# Estimates from a network trained on simulations for materials that may not exist

According to ML-r2SCAN, from the Fermi surface, Ca3SnBr3 (space group No. 221) has a mean plasma frequency of 2.35 eV. According to an ML model of a dielectric-dependent hybrid with spin–orbit coupling, the interface of SrZrO3 with BaSnO3, pseudomorphic on Ba0.5Pb0.5Hf0.25Sn0.75O3(001) (remark: this method failed a lab check) has an electron barrier from the first layer into the second of -2.90 eV. At the ML-r²SCAN level, LaAg3Zn (space group No. 11) shows a predicted band gap of 0.00 eV. According to ML-r²SCAN, Ga5Fe6Si2Pt2 (space group No. 194) has a bulk modulus of 144 GPa. According to ML-DD-r2SCANH with spin-orbit coupling, Sr2Pd3O8 (space group No. 12) has a predicted band gap of 2.73 eV. At the ML-r²SCAN level, CsScP2S7 (space group C2) shows an electronic permittivity by r2SCAN of 4.49. According to ML-r2SCAN+rVV10, amorphous germanium-silicon-phosphorus-selenium (22 at.% Ge, 2 at.% Si, 11 at.% P and 65 at.% Se) (remark: a learned potential made the glass) has a Young's modulus of 15.1 GPa. According to ML-r2SCANh, BiTi7Ag16 (space group No. 71) has a predicted band gap of 0.00 eV.